Machine-learning estimates, not calculations

When carbon at an oxygen site beside boron substituting for yttrium in bixbyite Y2O3 is calculated with ML-predicted HSE06, the complex binding energy for total charge -2 is 1.48 eV.

We ran ML-predicted HSE06 on the Ag_Ga-Mg_Ga complex in crystalline InGaZnO4, with Ga and Zn ordered in rows and found that its complex binding energy with E_F at the conduction band's bottom is -0.73 eV.

When a nearest-neighbor pair of an extra, interstitial Na atom and a Li interstitial in 4H-SiC is calculated with ML-predicted HSE06, the binding energy (positive if they attract) (between neutral defects) is 1.15 eV.

When Y replacing a Hf atom next to an O interstitial in monoclinic HfO2 is calculated with ML-estimated HSE06, the defect-pair binding energy for Y_Hf(-1) + O_i(+2) → Y_Hf–O_i(+1) is 0.94 eV.

When the Li_Si substitutional defect as a nearest neighbour of one C atom in an interstitial position in ZrSiO4 (I41/amd) is calculated with ML-HSE06, the binding energy (positive if they attract) (Fermi level at mid-gap) is 3.76 eV.

We ran surrogate HSE06 on the S_P substitutional defect adjacent to substitutional Ca on the Ga site in zinc-blende GaP and found that its binding energy in the neutral charge state is 3.01 eV.

When the nearest-neighbour pair of one B atom in place of a host Be atom and the N-on-O substitution in wurtzite BeO is calculated with estimated HSE06, the binding energy of the complex formed via B_Be(-3) + N_O(-1) → B_Be–N_O(-4) is -0.69 eV.

We ran estimated HSE06 on Sb on C's site next to interstitial Mn in diamond (C) and found that its binding energy (positive if they attract) (Fermi level at the conduction band's bottom) is 2.11 eV.